Machine-learning estimates, not calculations

1. α-Pt₂Si(100)/cubic CuI(100) interface: ML-estimated r2SCAN+rVV10 (remark: this method failed a lab check: work of separation) W_sep 1.08 J m⁻²
2. orthorhombic ZrGe₂(010)/cubic ScB₁₂(100) interface: ML-estimated r2SCAN+rVV10 W_sep 3.31 J m⁻²
3. tetragonal MgF₂(100)/cubic BaSe(100) interface: ML-estimated r2SCAN+rVV10 W_sep 0.56 J m⁻²
4. tetragonal BaTiO₃(110)/cubic AlAs(110) interface: ML-estimated r2SCAN+rVV10 W_sep 1.66 J m⁻²